Estimates, from a fitted model

Table. ML-estimated hardness [gigapascals].
YB3.9Ga0.1 27.4
Re0.44Mo0.56C 24.0
Ag3BH2O17P4V2 6.1
Zr6Ru0.6Fe0.4Te2 6.6
As2S7SrZn 2.15
Pt0.71Rh0.29 0.84
Ga5La3O12 10.2
AgDyS3Sr 2.24